# ML estimates for materials that may not exist

| formula | symmetry | system | theory | remark | result |
|---|---|---|---|---|---|
| FeRh2S4 | Fd-3m | - | ML-r2SCAN | - | hole mass 2.63 m_e |
| amorphous aluminum yttrium oxynitride (Al$_{0.69}$Y$_{0.31}$O$_{0.982}$N$_{0.345}$) | - | - | ML-r2SCAN with HSE06's shift | a learned potential made the glass; this method failed a lab check | estimated Tauc gap 4.43 eV |
| amorphous Ta60Mn30Al10 oxide | - | - | ML-r2SCAN | a learned potential made the glass | static dielectric constant 15.9 |
| amorphous Ge46Si12Sb10Te19Se13 | - | - | ML-HSE06 | a learned potential made the glass | estimated gap without tail states 1.43 eV |
| BaPGe | No. 187 | (10-12) surface plane | ML-r2SCAN | - | surface energy 0.40 J/m² |
| amorphous TeTiO$_{x}$ (Te:Ti = 78:22) | - | - | ML-r2SCAN with HSE06's shift | a learned potential made the glass; this method failed a lab check | estimated Tauc gap 3.54 eV |
| Fe2O(O2)2 | Imm2 | - | ML-r2SCAN+U | - | hole mass 3.22 m_e |
| VPt$_{3}$ contact to GaN (0001) | - | - | ML-r2SCAN with HSE06 band edges | this method failed a lab check | electron barrier 1.22 eV |
| P-4m2 AlInAs2(001) [zincblende (100)] on P4/nmm LaOBr(001) | - | - | ML-r2SCAN+rVV10 with HSE06 band edges | - | valence offset (film less substrate) 3.01 eV |
| ordered Si$_{0.75}$Ge$_{0.25}$Te | No. 160 | - | ML-r2SCAN+rVV10 | - | mean lattice thermal conductivity with one isotope of each element at 300 K by the Boltzmann equation in r2SCAN 4.1 W/(m K) |
| Sr3YV2S8 | Amm2 | - | ML-r2SCAN+U | - | bulk modulus 57 GPa |
| BaScGe | No. 139 | (1 0 5) surface plane | ML-r2SCAN | - | surface energy 0.67 J/m² |
| Ba$_{2}$GeAs$_{2}$ | No. 14 | Ge vacancy | ML-DD-RSH-CAM | further charges may be stable | transition level above valence band (0/-1) 0.79 eV |
| Li$_{2}$CdSiTe$_{4}$ | No. 7 | (0 1 0) surface plane | ML-r2SCAN | - | surface energy 0.22 J/m² |
| MgAs$_{4}$ (100)/BaZrO$_{3}$ (110) stack | - | - | ML-r2SCAN+rVV10 with HSE06 band edges | - | valence offset (film less substrate) 2.86 eV |
| P21/m PbTi3O7(101) on P63/mmc WS2(0001) | - | - | ML-r2SCAN+rVV10 with HSE06 band edges | - | valence offset (film less substrate) -1.61 eV |
| Li$_{8}$CuIr$_{4}$O$_{13}$ | No. 157 | - | ML-r2SCAN | - | formation energy -1.49 eV per atom |
| HgCdS2 | Pmn21 | S on Hg's site | ML-HSE06 | further charges may be stable | transition level above valence band (+1/0) 0.58 eV |
| C$_{2}$H$_{10}$BSn | No. 19 | - | ML-r2SCAN+rVV10 | - | hole mass 3.3 m_e |
| Ga$_{3}$Mo | No. 223 | (2 2 1) surface plane | ML-r2SCAN | - | work function 4.30 eV |
| SrZnHf$_{2}$N$_{4}$ | No. 63 | - | ML-r2SCAN | - | electron effective mass 0.56 electron masses |
| WPd2 | C2/m | - | ML-r2SCAN | - | formation energy -0.03 eV per atom |
| BaPbS$_{3}$ | No. 162 | - | ML-r2SCAN+rVV10 | - | electron effective mass 0.30 electron masses |
| La$_{2}$Hg$_{2}$O$_{5}$ | No. 15 | (2 2 -1) surface plane | ML-r2SCAN | - | ionization energy 5.47 eV |